Surrogate-model predictions

Formula & Method & Work of separation W$_{sep}$ [J/m2] \\
\hline
fcc Au(110)/monoclinic CuAl(10$\bar{1}$) interface & surrogate r²SCAN+rVV10 & 3.09 \\
Pm-3m Ti3AlC(100) on Im-3m Ra(110) & surrogate r²SCAN+rVV10 & 1.28 \\